Estimates, from a fitted model

Table. ML-estimated enthalpy of formation from the elements [eV atom⁻¹].
Cs3GeBr5Cl6 | -1.35
Zn4C | 0.14
MnGe4 | -0.03
K2LaV2O8 | -2.79
Bi2Te2.07Se0.93 | -0.20
MgBi | -0.27
Fe2I0.05S2.95O19.75H15.5 | -1.26
Zn2PtS4 | -0.67
SnBr2O | -1.14
Ga2S5 | -0.63
Rb2BaBr2Cl2 | -2.44
germanium monoxide | -1.41
Fe3C2 | 0.06
cubic Pt0.97Sb0.03 (Fd-3m) | 0.01
Ca(HSe)2 | -0.92
thulium(III) bromide | -2.16